CsHF2 (I4/mcm) / ML-r2SCAN / mean phonon frequency 427 cm-1
Tl3GaO3 (P21/c) / ML-r2SCAN / mean phonon frequency 212 cm-1
Ag$_3$Sc (Pmmn, orthorhombic) / ML-r2SCAN / mean phonon frequency 121 cm-1
BiAlP2 (P-4m2) / ML-r2SCAN / mean phonon frequency 229 cm-1